Machine-learning estimates, not calculations

compound & symmetry & system & theory & energy gain upon N_O(-1) + v_O(-1) → N_O–v_O(-2) [eV] \\
\hline
monoclinic HfO2 & P21/c & O vacancy beside substitutional N on the O sublattice & ML-HSE06 & -0.17 \\